None of the values below was calculated or measured; each is a machine-learned estimate of what the named method would yield. Some random noise has been added.

The relaxed work of separation (cost per unit area of detaching the film, with the impurity on the more favourable face) for In(101) on VB(111) (CrB structure) with 0.44 ML of Cl between them (remark: this method has passed no lab check, and failed one on pairs that react), according to surrogate r2SCAN+rVV10, is 1.2 J/m².
According to surrogate DFT (r2SCAN), the minimum segregation energy (interface minus semiconductor interior, at the most favourable site) for Bi at a site normally held by Si at the interface between LaCu2 (relaxed from COD 1524225) and Si(111) (remark: an idealized interface) equals -1.3 eV.
Estimated segregation energy (dopant energy at the best interface site minus that inside the semiconductor) for the Er/SiGe(001) heterointerface hosting a single O interstitial (remark: an idealized interface) (surrogate DFT (r2SCAN)): about -3.1 eV.
Method: surrogate DFT (r2SCAN); property: relaxed work of separation; structure: Os(0001) in contact with CaF2(111) (fluorite structure) across an interface containing a sheet density of 3.4e14 N atoms per cm² (remark: not checked against measurements); value: 0.2 J/m².
The surrogate DFT (r2SCAN) functional places the segregation energy per dopant atom for the NbN/Si(001) interface with one Pd atom in an interstitial position (remark: an idealized interface) at -0.94 eV.
The surrogate DFT (r2SCAN) result for the segregation energy (best interface site versus semiconductor bulk, negative values favour pile-up) of the Al_Si substitutional defect sitting between the ErS (relaxed from COD 1527342) film and the Si(111) surface (remark: an idealized interface) is -0.6 eV.
Here the binding energy E$_{b}$ (neutral defects, positive if bound) for a Cl interstitial complexed with substitutional vanadium in Si is given by surrogate hybrid DFT (HSE06) as 2.1 eV.
Result for CuPd(110) on HfO2(101) (tetragonal zirconia structure) with 3.3 atoms/nm² of F between them (remark: this method failed a lab check: a work of adhesion's change between two substrates), surrogate r2SCAN+rVV10 level, relaxed separation work: about 1.15 J/m².
The surrogate hybrid DFT (HSE06) binding energy (positive if they attract) (between neutral defects) for sodium in an interstitial position adjacent to ruthenium in an interstitial position (Na_i–Ru_i) in zinc-blende SiGe (ordered mixed crystal) is about 0.8 eV.
In surrogate hybrid DFT (HSE06), the association energy for neutral defects (isolated defects minus complex) associated with a defect pair of a substitutional Hf impurity at the Si site and the W interstitial in 3C-SiC (F-43m) is 0.2 eV.
Based on surrogate DFT (r2SCAN), the dopant segregation energy for Ti at an interstitial site at the boundary between Si(110) and a film of NiP3 (remark: an idealized interface) is estimated at -1.98 eV.
For the segregation energy (negative when the best interface site is more stable than a site inside the semiconductor) for the N-on-Ge substitution at the interface of Ge(001) with an overlayer of TiIr (relaxed from COD 1523519) (remark: an idealized interface), the surrogate DFT (r2SCAN) value is -1.2 eV.
Note on a complex of interstitial Mn and a Si atom occupying a Ga lattice site in zincblende AsGa: association energy (neutral pair from neutral constituents, isolated defects minus complex) with surrogate hybrid DFT (HSE06) is 0.6 eV.
We consider substitutional Be at the amorphous SiO2/SiGe3(001) interface (remark: an idealized interface; a learned potential made the glass), for which the surrogate DFT (r2SCAN) bulk-to-interface transfer energy (dopant energy at the best interface site minus that in the semiconductor) is -0.90 eV.
The surrogate hybrid DFT (HSE06) functional places the binding energy (positive if they attract) (between neutral defects) for interstitial Al complexed with interstitial H (Al(i)–H(i)) in zincblende Si0.5Ge0.5 (alloy with ordered site occupancy) at 1.6 eV.
In surrogate hybrid DFT (HSE06), the binding energy (positive if they attract) (between neutral defects) associated with Br on C's site next to W on C's site in C (Fd-3m) is 5.1 eV.
We consider the O interstitial at the junction of YRh5 and Si(110) (remark: an idealized interface), for which the surrogate DFT (r2SCAN) interfacial dopant segregation energy is -0.4 eV.
